Machine-learning estimates (not calculations).

Pm-3m BaSnO3(100) on Pna21 CdP2(100); ML-r2SCAN+rVV10 (remark: this method failed a lab check); work of interfacial separation 1.05 J/m2
film of SrBi₂Ta₂O₉(100) [Cmc2₁] on Ge(100) [Fd3̄m], lattice match 2; ML-r2SCAN+rVV10 (remark: this method failed a lab check); work of interfacial separation 1.50 J/m2